Estimated by a model fitted to DFT

At the estimated r2SCAN+rVV10 level, Ba3P14 (010) with an AuSn4 (010) overlayer (remark: this method failed a lab check: work of separation) shows a work of separation per unit area of 0.47 J/m².
At the estimated r2SCAN+rVV10 level, Cu(001) on SiO2(0001) (quartz structure) (remark: this method failed a lab check: a work of adhesion's change between two substrates) shows an interface separation energy of 0.37 J/m².
At the estimated r2SCAN+rVV10 level, hexagonal La (0001) with a Zr2InN (0001) overlayer shows a work of separation per unit area of 2.46 J/m².
At the estimated r2SCAN+rVV10 level, TaO2 (100) with a PdCoO2 (0001) overlayer shows a work of separation per unit area of 2.92 J/m².
According to estimated r2SCAN+rVV10, RbHoSe2 (10-14) with a Pr (0001) overlayer (remark: this method failed a lab check: work of separation) has a work of separation per unit area of 1.17 J/m².
According to estimated r2SCAN+rVV10, VB2 (10-12) with a ScSb (100) overlayer has a work of separation per unit area of 2.81 J/m².
At the estimated r2SCAN+rVV10 level, P-3m1 Er2O2Se(01-11) on R-3c InF3(01-12) shows a work of separation per unit area of 1.2 J/m².
According to estimated r2SCAN+rVV10, P-6m2 TaN(10-10) on I4/mmm Ba4As2O(101) (remark: this method failed a lab check: work of separation) has a work of separation per unit area of 0.84 J/m².
According to estimated r2SCAN+rVV10, Ni (100) with an Au (110) overlayer has a work of separation per unit area of 3.22 J/m².
At the estimated r2SCAN+rVV10 level, the interface between Mg (0001) and Mo-terminated Mo3Si (001) (A15 type) (remark: this method has passed no lab check, and failed one on pairs that react) shows an interface separation energy of 2.23 J/m².
At the estimated r2SCAN+rVV10 level, PtAl (110) with a VTc (110) overlayer shows a work of separation per unit area of 3.8 J/m².
At the estimated r2SCAN+rVV10 level, BaSnO3 (100) with a ZrTe2 (0001) overlayer (remark: this method failed a lab check: work of separation) shows a work of separation per unit area of 0.37 J/m².
At the estimated r2SCAN+rVV10 level, R-3m B13C2(01-15) on I41/amd Sn(101) shows a work of separation per unit area of 1.83 J/m².
At the estimated r2SCAN+rVV10 level, CaF2 (111) with a Cs2TeCl6 (111) overlayer shows a work of separation per unit area of 0.27 J/m².
According to estimated r2SCAN+rVV10, YOF (0001) with a FeNi3 (111) overlayer (remark: this method failed a lab check: work of separation) has a work of separation per unit area of 0.58 J/m².
According to estimated r2SCAN+rVV10, the interface between Ca (111) and Ti-terminated TiB2 (0001) (aluminium diboride type) (remark: this method has passed no lab check, and failed one on pairs that react) has an interface separation energy of 2.21 J/m².
According to estimated r2SCAN+rVV10, NiAl(110) on SrVO3(110) (cubic perovskite structure) (remark: this method has passed no lab check, and failed one on pairs that react) has an interface separation energy of 1.05 J/m².
According to estimated r2SCAN+rVV10, β-W (100) with a hexagonal C (0001) overlayer has a work of separation per unit area of 0.9 J/m².
According to estimated r2SCAN+rVV10, R-3 Mo3Te4(10-11) on Pm-3n V3Sn(100) has a work of separation per unit area of 2.15 J/m².
At the estimated r2SCAN+rVV10 level, the interface between Au (111) and GeO2 (110) (rutile structure) (remark: this method failed a lab check: a work of adhesion's change between two substrates) shows an interface separation energy of 0.64 J/m².
At the estimated r2SCAN+rVV10 level, the interface between Ti (0001) and Sc2Si2O7 (110) (thortveitite type) (remark: this method failed a lab check: a work of adhesion's change between two substrates) shows an interface separation energy of 1.86 J/m².
According to estimated r2SCAN+rVV10, Zr2InN (0001) with a TaAs2 (10-1) overlayer has a work of separation per unit area of 3.24 J/m².
According to estimated r2SCAN+rVV10, Li2O (111) with an YP (100) overlayer (remark: this method failed a lab check: work of separation) has a work of separation per unit area of 0.48 J/m².
According to estimated r2SCAN+rVV10, P4/mbm Nb3B2(110) on I4/mmm Cs2HgO2(001) (remark: this method failed a lab check: work of separation) has a work of separation per unit area of 0.63 J/m².
According to estimated r2SCAN+rVV10, SiTe2 (10-10) with a Ti2O (0001) overlayer has a work of separation per unit area of 2.97 J/m².
According to estimated r2SCAN+rVV10, Ga2Te5 (100) with an AgCd2GaS4 (010) overlayer has a work of separation per unit area of 0.38 J/m².
According to estimated r2SCAN+rVV10, NaRhO2 (0001) with an YPt2 (111) overlayer (remark: this method failed a lab check: work of separation) has a work of separation per unit area of 1.11 J/m².
At the estimated r2SCAN+rVV10 level, ScNiSb (100) with a ZrMo2 (100) overlayer (remark: this method failed a lab check: work of separation) shows a work of separation per unit area of 2.9 J/m².
At the estimated r2SCAN+rVV10 level, ScAlO3 (100) with a RbBr (110) overlayer shows a work of separation per unit area of 0.86 J/m².
At the estimated r2SCAN+rVV10 level, Ru (0001) with a Pd5B2 (201) overlayer shows a work of separation per unit area of 3.82 J/m².
According to estimated r2SCAN+rVV10, SrMg2As2 (10-11) with an AlInN2 (110) [wurtzite (10-10)] overlayer has a work of separation per unit area of 1.25 J/m².
At the estimated r2SCAN+rVV10 level, Fm-3m PrH2(111) on Fm-3m Ag(100) shows a work of separation per unit area of 1.42 J/m².